Estimated by a model fitted to DFT

rhombohedral GeSb₂Te₄(0001) covered by rhombohedral Th₃N₄(0001) / ML-predicted r2SCAN+rVV10 / W_sep: 0.34 J m⁻²
cubic TaN(100) covered by orthorhombic TiGe₂(111) / ML-predicted r2SCAN+rVV10 / W_sep: 1.89 J m⁻²
Mg(0001)/Al-terminated LiAlO₂(101) / ML-predicted r2SCAN+rVV10 (remark: this method failed a lab check: a work of adhesion's change between two substrates) / W_sep: 1.43 J m⁻²
tetragonal CsAgO(110) covered by cubic Laves phase PrPt₂(110) / ML-predicted r2SCAN+rVV10 (remark: this method failed a lab check: work of separation) / W_sep: 1.23 J m⁻²
Tl(0001) on LiF(110) (rock salt structure) / ML-predicted r2SCAN+rVV10 (remark: this method failed a lab check: a work of adhesion's change between two substrates) / W_sep: 0.35 J m⁻²
orthorhombic Ca₂Si(001) covered by rhombohedral BaGeF₆(01-12) / ML-predicted r2SCAN+rVV10 / W_sep: 1.47 J m⁻²
cubic MgAu(110) covered by tetragonal WSi₂(001) / ML-predicted r2SCAN+rVV10 / W_sep: 2.42 J m⁻²
Sn(100)/SrMoO₃(110) / ML-predicted r2SCAN+rVV10 (remark: this method has passed no lab check, and failed one on pairs that react) / W_sep: 1.04 J m⁻²
monoclinic YNbO₄(010) covered by rhombohedral BaTiF₆(10-10) / ML-predicted r2SCAN+rVV10 / W_sep: 0.63 J m⁻²
cubic GaN(110) covered by hcp Lu(0001) / ML-predicted r2SCAN+rVV10 (remark: this method failed a lab check: work of separation) / W_sep: 3.32 J m⁻²
cubic SrMg(100) covered by orthorhombic PdGe(101) / ML-predicted r2SCAN+rVV10 / W_sep: 2.21 J m⁻²
tetragonal CuAlSe₂(103) covered by cubic AlP(110) / ML-predicted r2SCAN+rVV10 / W_sep: 0.86 J m⁻²
Cu(001)/C54-structured TiSi₂(111) / ML-predicted r2SCAN+rVV10 (remark: this method has passed no lab check, and failed one on pairs that react) / W_sep: 2.93 J m⁻²
tetragonal NbP(101) covered by orthorhombic Zr₃AlN(001) / ML-predicted r2SCAN+rVV10 / W_sep: 4.75 J m⁻²
P-6m2 LiPd(10-10) on P6322 Ni3N(10-11) / ML-predicted r2SCAN+rVV10 / W_sep: 3.58 J m⁻²
tetragonal TiAl₃(001) covered by TaN(11-20) [P-6m2] / ML-predicted r2SCAN+rVV10 / W_sep: 3.79 J m⁻²
I4/m Hf5Te4(110) on Pm-3m HoHg(110) / ML-predicted r2SCAN+rVV10 / W_sep: 1.55 J m⁻²
Fd-3m NdPt2(110) on P-4m2 InGaP2(112) [zincblende (110)] / ML-predicted r2SCAN+rVV10 (remark: this method failed a lab check: work of separation) / W_sep: 2.17 J m⁻²
Pm-3m PdCu3(110) on P2/c InNbO4(110) / ML-predicted r2SCAN+rVV10 (remark: this method failed a lab check: work of separation) / W_sep: 1.46 J m⁻²
Fm-3m NdTe(100) on P-3m1 Nd2O3(0001) / ML-predicted r2SCAN+rVV10 (remark: this method failed a lab check: work of separation) / W_sep: 0.94 J m⁻²
C2/m CoGe(100) on F-43m BN(100) / ML-predicted r2SCAN+rVV10 (remark: this method failed a lab check: work of separation) / W_sep: 2.74 J m⁻²
orthorhombic Hf₃AlN(010) covered by monoclinic CuAl(11-2) / ML-predicted r2SCAN+rVV10 / W_sep: 3.89 J m⁻²
I4/mmm NbGa3(112) on Fm-3m LaTe(100) / ML-predicted r2SCAN+rVV10 / W_sep: 1.55 J m⁻²
cubic LaH₂(111) covered by bcc Ra(110) / ML-predicted r2SCAN+rVV10 / W_sep: 0.69 J m⁻²
tetragonal Ta₂B(211) covered by tetragonal Mo₂B(211) / ML-predicted r2SCAN+rVV10 / W_sep: 5.69 J m⁻²
rhombohedral YOF(0001) covered by fcc Pt(111) / ML-predicted r2SCAN+rVV10 (remark: this method failed a lab check: work of separation) / W_sep: 0.56 J m⁻²
rhombohedral Pt₂Te₃(0001) covered by fcc Pt(100) / ML-predicted r2SCAN+rVV10 / W_sep: 2.16 J m⁻²
P4/mbm Mo3B2(110) on P4/mbm Nb3B2(110) / ML-predicted r2SCAN+rVV10 / W_sep: 7.46 J m⁻²
CuZn(110)/Ti-terminated Ti₅Si₃(0001) / ML-predicted r2SCAN+rVV10 (remark: this method has passed no lab check, and failed one on pairs that react) / W_sep: 3.34 J m⁻²
R-3m PtCoO2(01-12) on R-3 Ba2BiSbO6(11-20) / ML-predicted r2SCAN+rVV10 (remark: this method failed a lab check: work of separation) / W_sep: 1.2 J m⁻²
fcc Pb(111) covered by trigonal SiTe₂(01-11) / ML-predicted r2SCAN+rVV10 / W_sep: 0.48 J m⁻²
Pa-3 PdSb2(111) on I4/mmm Sr4P2O(101) / ML-predicted r2SCAN+rVV10 (remark: this method failed a lab check: work of separation) / W_sep: 1.49 J m⁻²